Neural-network predictions

[ML-r2SCAN] Ti5Zn10NiMo4 (space group P4/mmm, no. 123): E_form = -0.2 eV per atom
[ML-r2SCAN with HSE06 band edges] SrMg3SiN4 (space group I41/a, no. 88), point defect P_Si (remark: further charges may be stable): ε(0/-) − Ev = 3.7 eV
[ML-r2SCAN+rVV10] Fm-3m ThSe(100) on Fm-3m CaS(100) (remark: this method failed a lab check): work of separation = 0.6 J m-2
[ML-HSE06] Be6TlCl3F12 (space group R3m, no. 160): estimated energy gap = 3.0 eV
[ML-r2SCAN] Fe15Si (space group Pm-3m, no. 221), (211) surface plane: surface formation energy = 2.6 J m-2
[ML-r2SCAN] Ti5Ru6Sb (space group Immm, no. 71), Ti_Sb–Sb_Ti double antisite, charge: 0: energy cost of swapping two nearby atoms = 0.1 eV
[ML-r2SCAN+rVV10] Zn5YWO7F5 (space group P1, no. 1), (001) surface plane: surface formation energy = 0.8 J m-2
[ML-r2SCAN+rVV10] amorphous C79H21 at 1.854 g/cm³ (remark: a learned potential made the glass): energy of formation = 0.4 eV per atom
[ML-r2SCAN with HSE06 band edges] AgHg2GaS4 (space group I-42m), Mn on Ga's site (remark: further charges may be stable): ε(0/-) − Ev = 0.7 eV
[ML-r2SCAN+rVV10] ZnB2O4 (space group I-42d), temperature: 300: lattice contribution to the thermal conductivity at 300 K (directional average, single isotope per element, r2SCAN + BTE) = 28 W/(m·K)
[ML-r2SCAN] GaFe6Ni2P (space group P-3m1, no. 164), (01-13) surface plane: surface formation energy = 1.9 J m-2
[ML-r2SCAN+rVV10 with HSE06 band edges] Tl (0001) on ZnTiO3 (0001): Schottky barrier to the conduction band = 1.7 eV